Rough figures, taken from calculations and perturbed at random.

Approximate r²SCAN+rVV10 with HSE06 band edges | orthorhombic BeSiN2 (010) covered by β′-NbRu (101) (remark: this method failed a lab check: a barrier's change between two metals on one substrate) | hole Schottky barrier | 3.00 eV
Next is Au3Cu on AlGaN2(000-1) (remark: this method failed its lab check), where approximate r²SCAN with HSE06 band edges puts the hole Schottky barrier at about 0.46 eV.
Approximate r²SCAN with HSE06 band edges hole Schottky barrier for Mg2La on 6H-SiC(0001) (remark: this method failed its lab check): 1.20 eV.
Here the hole Schottky barrier for TiCu2Al on diamond(111) (remark: this method failed its lab check) is given by approximate r²SCAN with HSE06 band edges as 1.3 eV.
In approximate r²SCAN with HSE06 band edges, the hole Schottky barrier associated with Cr3Si on Si(001), with segregated W (remark: this method failed its lab check) is 1.04 eV.
With the approximate r²SCAN+rVV10 with HSE06 band edges functional, the hole Schottky barrier for rhombohedral Al2O3 (01-12) covered by orthorhombic V6Si5 (010) (remark: this method failed a lab check: a barrier's change between two metals on one substrate) works out to about 4.37 eV.
The entry for P-6m2 WC(10-10) on Pnma SrHfO3(010) (remark: this method failed a lab check: a barrier's change between two metals on one substrate) records the approximate r²SCAN+rVV10 with HSE06 band edges hole Schottky barrier as about 3.11 eV.
For the hole Schottky barrier of cubic ZnS (110) covered by anti-ThCr2Si2-type La2BiO2 (101) (remark: this method failed a lab check: a barrier's change between two metals on one substrate), approximate r²SCAN+rVV10 with HSE06 band edges yields about 3.1 eV.
With exchange and correlation described by approximate r²SCAN with HSE06 band edges, the hole Schottky barrier for the YSb/InP (110) metal-semiconductor junction (remark: this method failed a lab check: a barrier's change between two contacts on one III–V crystal; this method failed a lab check: a barrier's change between two nitrides or other such compounds on Si or Ge) is about 0.93 eV.
For reference, the approximate r²SCAN with HSE06 band edges hole Schottky barrier for the ZrRu/4H-SiC (0001) metal-semiconductor junction (remark: this method failed its lab check) is 1.05 eV.
The approximate r²SCAN+rVV10 with HSE06 band edges result for the hole Schottky barrier of Pm-3m HoHg(110) on P42/mmc PtS(101) (remark: this method failed a lab check: a barrier's change between two metals on one substrate; 4f levels left out) is 0.31 eV.
The hole Schottky barrier for Pd2Si on CdSe(10-10) (remark: this method failed a lab check: a barrier's change between two contacts on one III–V crystal; this method failed a lab check: a barrier's change between two nitrides or other such compounds on Si or Ge), according to approximate r²SCAN with HSE06 band edges, is 0.8 eV.
The approximate r²SCAN with HSE06 band edges functional places the hole Schottky barrier for the Ni/c-BN (110) metal-semiconductor junction (remark: this method failed its lab check) at about 3.03 eV.
